- Ba2SrGd9O9 in P6122, hexagonal: ML-DFT-r2SCAN estimated Eg 0.0 eV
- monolayer SnO on Au(110): ML-r²SCAN+rVV10 unrelaxed work of separation W_sep 1.2 J m⁻²
- amorphous Si60B29P11 oxide: ML-r²SCAN+rVV10 (remark: a learned potential made the glass) formation energy E_f -2.8 eV per atom
- a-SiO2/a-HfO2 (oxide layer: 75% B + 25% Ca): ML-DFT-r2SCAN (remark: a learned potential made the glass; this method failed a lab check; the HfO2 is largely crystalline) gate threshold voltage shift -0.46 V
- Cd/AlGaSb2(001): ML-DFT-r2SCAN specific interface energy γi 0.4 J m⁻²
- LaHf2Ti5Co9Mo3 in P4/mmm, tetragonal: ML-DFT-r2SCAN estimated Eg 0.0 eV
- B9H7ClN2S2 in P21, monoclinic: ML-r²SCAN+rVV10 CBM effective mass 4 m_e
- amorphous Ta78Al22 oxynitride with 49% N: ML-r²SCAN+rVV10 (remark: a learned potential made the glass) formation energy E_f -2.2 eV per atom
- Na(110) on Ta3N5(011) (pseudobrookite structure): ML-r²SCAN+rVV10 (remark: this method failed a lab check) separation work 1.0 J m⁻²
- Ta2Ga2CuNiAg2 in Pmm2, orthorhombic: ML-DFT-r2SCAN shear modulus μ 56 GPa
- Y3Sc3Zn4Au2 in Cm, monoclinic: ML-PBEsol+SOC intrinsic resistivity at 300 K 103 μΩ-cm
- bilayer HfNbS4: ML-r²SCAN+rVV10 (remark: this method failed a lab check) work of adhesion (Wad) 0.33 J m⁻²